These calculated values have been blurred a little, so none is exact

Crystal	Symmetry	Case	Method	Remark	Result
MoS2	P63/mmc	C(i) carrying total charge 0, bulk 2H	approximate HSE06	-	migration barrier (within the (0 0 1) plane) 2.49 eV
hexagonal La2O3	-	F_O substitutional defect paired with Zr occupying one La site at nearest-neighbour distance	approximate HSE06	a level of Zr_La(0) may be missing	energy released by the reaction F_O(+1) + Zr_La(0) → F_O–Zr_La(+1) -0.1 eV
hafnon, HfSiO4	-	interstitial Ru in the +2 charge state	approximate r2SCAN	At the highest saddle the closed shell isn't the lowest electronic state; If the spin changes on the way, to 2 unpaired electrons, the barrier in r2SCAN could be as low as 1.84 eV; If the spin changes on the way, to 2 unpaired electrons, the barrier in HSE06 could be as low as 1.96 eV	migration energy (along [0 0 1]) 2.43 eV
Cu2O	Pn-3m	interstitial P atom carrying total charge +1, cuprite	approximate r2SCAN	At the highest saddle the closed shell isn't the lowest electronic state	hopping barrier for long-range diffusion (in all three dimensions) 1.65 eV
BN	-	+3 state of La atom at an interstitial site, hexagonal	approximate r2SCAN	-	migration barrier (within the (0 0 1) plane) 0.08 eV
α-quartz SiO2	-	C on Si's site next to Ge on Si's site	approximate HSE06	-	defect-pair binding energy for C_Si(0) + Ge_Si(0) → C_Si–Ge_Si(0) -0.11 eV
β-Si3N4	-	one C atom in place of a host Si atom next to P at a site normally held by Si	approximate HSE06	-	E(-1/-3) − E_VBM 4.82 eV
AlAs	-	B_int in the +1 charge state, zinc-blende	approximate HSE06	-	long-range migration barrier (in all three dimensions) 0.32 eV
bixbyite In2O3	-	Si_In substitutional defect directly beside an extra F atom between lattice sites	approximate HSE06	the host may rearrange around Si_In–F_i(+1); Si_In–F_i(0) is lower with its parts further apart; Si_In–F_i can rearrange into a lower defect	energy of the +1/0 transition above the valence band top 0.69 eV
α-quartz GeO2	P3121	interstitial H	approximate HSE06	the host may rearrange around H_i(-1)	energy of the +1/-1 transition below the conduction band bottom 1.21 eV
4H-SiC	-	complex of a single P atom replacing Si and the Be_Si substitutional defect at nearest-neighbour separation	approximate HSE06	-	ε(0/-1) − E_V 0.81 eV
HfZrO4	Pc	nearest-neighbour configuration of a single Sc atom replacing Hf and La on the Hf sublattice, an ordered alloy	approximate HSE06	the host may rearrange around La_Hf–Sc_Hf(+1); the host may rearrange around La_Hf–Sc_Hf(0)	position of the +1/0 level above the VBM 0.78 eV